# Machine-learning estimates for known or invented materials (not first-principles results)

Formula & Symmetry & Case & Theory & Remark & Result \\
\hline
ZnS(110) [F$\bar{4}$3m] on top of GaAs(100) [F$\bar{4}$3m], lattice match 2 & - & - & ML-r²SCAN+rVV10 with HSE06 band edges & - & VBM of ZnS relative to GaAs -1.41 eV \\
Sc$_{3}$O$_{5}$ & P$\bar{6}$m2 & neutral V$_{O}$, O-rich regime & ML-r2SCAN meta-GGA & - & formation energy 0.23 eV \\
Sr$_{3}$SiO$_{5}$(101) [P4/ncc] on top of MoS$_{2}$(0001) [R3m] & - & - & ML-r²SCAN+rVV10 with HSE06 band edges & - & VBM of Sr$_{3}$SiO$_{5}$ relative to MoS$_{2}$ -0.64 eV \\
TiFe$_{4}$Be$_{8}$ & I4/mmm & - & ML-r2SCAN meta-GGA & - & bulk elastic modulus 140 GPa \\
amorphous In38Hf35S27 oxide & - & - & ML-r²SCAN+rVV10 & a learned potential made the glass & density 6.39 g cm⁻³ \\
Na$_{15}$SrIn$_{4}$O$_{9}$F$_{11}$ & Pm & - & ML-r2SCAN meta-GGA & - & m$_{e}$* 0.49 m₀ \\
CuSn(PO4)(OH) & P-1 & - & ML-r2SCAN meta-GGA & - & bulk elastic modulus 67 GPa \\
TiSe5 & Cmcm & - & ML-r²SCAN+rVV10 & - & shear modulus 16.0 GPa \\